# Estimates from a network trained on simulations for known or invented materials (not calculations)

Q: What does ML-r2SCAN+rVV10 with HSE06 band edges give for CuZn(110)/rutile-structured SnO2(101)?
A: The electron barrier is -0.08 eV.

Task: estimate the ML-r2SCAN+rVV10 with HSE06 band edges result for CoAl(110)/pseudobrookite-structured Ta3N5(110).
Answer: electron barrier 0.39 eV

Task: estimate the ML-r2SCAN+rVV10 with HSE06 band edges result for Mo(110)/Ca-ended orthorhombic perovskite-structured CaSnO3(010).
Answer: electron barrier 0.07 eV

Q: What does ML-r2SCAN+rVV10 with HSE06 band edges give for Cr(110)/orthorhombic perovskite-structured LaScO3(001)?
A: The electron barrier is 1.44 eV.

Task: estimate the ML-r2SCAN+rVV10 with HSE06 band edges result for Bi(0001) on InTaO4(010) (wolframite structure).
Answer: electron barrier 2.14 eV

Q: What does ML-r2SCAN+rVV10 with HSE06 band edges give for Ag(111)/rock salt-structured LiCl(110)?
A: The electron barrier is 3.94 eV.

Task: estimate the ML-r2SCAN+rVV10 with HSE06 band edges result for Pb(001)/rutile-structured SnO2(101).
Answer: electron barrier -0.25 eV

Task: estimate the ML-r2SCAN+rVV10 with HSE06 band edges result for Zr(0001)/Si3N4(10−10) (β-silicon nitride type).
Answer: electron barrier 2.95 eV

Task: estimate the ML-r2SCAN+rVV10 with HSE06 band edges result for Sb(0001)/orthorhombic perovskite-structured NaTaO3(001).
Answer: electron barrier 0.57 eV

Task: estimate the ML-r2SCAN+rVV10 with HSE06 band edges result for Sn(100)/pseudobrookite-structured Ta3N5(011).
Answer: electron barrier 0.00 eV

Q: What does ML-r2SCAN+rVV10 with HSE06 band edges give for Pb(111)/SrO-ended cubic perovskite-structured SrTiO3(001)?
A: The electron barrier is 1.23 eV.

Q: What does ML-r2SCAN+rVV10 with HSE06 band edges give for TiN(001)/Sr-ended orthorhombic perovskite-structured SrHfO3(010)?
A: The electron barrier is 1.14 eV.

Q: What does ML-r2SCAN+rVV10 with HSE06 band edges give for CuZn(110) on NaF(001) (rock salt structure)?
A: The electron barrier is 4.11 eV.

Q: What does ML-r2SCAN+rVV10 with HSE06 band edges give for V(110)/orthorhombic perovskite-structured SrHfO3(001)?
A: The electron barrier is 1.07 eV.

Q: What does ML-r2SCAN+rVV10 with HSE06 band edges give for Au(001) on SnO(001) (litharge structure)?
A: The electron barrier is -0.26 eV.

Q: What does ML-r2SCAN+rVV10 with HSE06 band edges give for Sn(100)/monazite-structured LaPO4(001)?
A: The electron barrier is 3.18 eV.

Q: What does ML-r2SCAN+rVV10 with HSE06 band edges give for Sn(100)/rutile-structured ZnF2(110)?
A: The electron barrier is 0.92 eV.

Task: estimate the ML-r2SCAN+rVV10 with HSE06 band edges result for Y(0001)/rock salt-structured NaCl(110).
Answer: electron barrier 1.15 eV

Q: What does ML-r2SCAN+rVV10 with HSE06 band edges give for Co(0001)/rhombohedral perovskite-structured LaAlO3(11−20)?
A: The electron barrier is 1.56 eV.

Q: What does ML-r2SCAN+rVV10 with HSE06 band edges give for Sn(100)/fluorite-structured SrF2(111)?
A: The electron barrier is 3.61 eV.

Q: What does ML-r2SCAN+rVV10 with HSE06 band edges give for TiAl(101) on La2SiO5(100) (X1 oxyorthosilicate structure)?
A: The electron barrier is 1.84 eV.

Q: What does ML-r2SCAN+rVV10 with HSE06 band edges give for RuAl(110)/zircon-structured YVO4(110)?
A: The electron barrier is 0.40 eV.

Q: What does ML-r2SCAN+rVV10 with HSE06 band edges give for Fe(110) on SiC(10−10) (4H structure)?
A: The electron barrier is 1.52 eV.

Q: What does ML-r2SCAN+rVV10 with HSE06 band edges give for Sc(0001)/fluorite-structured BaF2(110)?
A: The electron barrier is 1.68 eV.

Task: estimate the ML-r2SCAN+rVV10 with HSE06 band edges result for Zn(0001)/HfO2(001) (baddeleyite type).
Answer: electron barrier 1.33 eV

Q: What does ML-r2SCAN+rVV10 with HSE06 band edges give for Pt3Sn(111)/β-YF3-structured YF3(010)?
A: The electron barrier is 4.38 eV.

Q: What does ML-r2SCAN+rVV10 with HSE06 band edges give for Al(111)/orthorhombic perovskite-structured LaInO3(100)?
A: The electron barrier is 0.87 eV.

Task: estimate the ML-r2SCAN+rVV10 with HSE06 band edges result for Ag(001) on YF3(111) (β-YF3 structure).
Answer: electron barrier 4.05 eV

Task: estimate the ML-r2SCAN+rVV10 with HSE06 band edges result for Ag(001) on PbF2(110) (fluorite structure).
Answer: electron barrier 2.26 eV

Q: What does ML-r2SCAN+rVV10 with HSE06 band edges give for Cu3Au(111)/HfO2(210) (polar orthorhombic hafnia type)?
A: The electron barrier is 2.84 eV.

Q: What does ML-r2SCAN+rVV10 with HSE06 band edges give for Cu(001)/rock salt-structured LiF(110)?
A: The electron barrier is 5.94 eV.